Surrogate-model predictions

ML-estimated HSE06 gives the C_Hf-Nb_Hf complex in monoclinic HfO2 a binding energy (attraction positive) for C_Hf(+3) + Nb_Hf(+1) → C_Hf–Nb_Hf(+4) of -0.07 eV.